Estimated by a model fitted to DFT

Compound  Method  Remark  Work of separation [J/m²]
Au(110) on a Mo5Ge3(110) substrate  estimated r2SCAN+rVV10  -  3.08
Si(111) on a Sr2TiO4(001) substrate  estimated r2SCAN+rVV10  -  1.52
P63/mmc AuSn(0001) on Fd-3m LiGa(111)  estimated r2SCAN+rVV10  -  2.34
CuAu(001) on a Ni3N(10-11) substrate  estimated r2SCAN+rVV10  -  4.24
Sr(001)/WSi2(101) interface  estimated r2SCAN+rVV10  this method has passed no lab check, and failed one on pairs that react  2.16
Pt(111) on a BaAl2O4(10-10) substrate  estimated r2SCAN+rVV10  this method failed a lab check: work of separation  1.6
Ta2C(0001) on a TiB2(0001) substrate  estimated r2SCAN+rVV10  -  7.89
Ta2B(101) on a Cd(0001) substrate  estimated r2SCAN+rVV10  -  2.42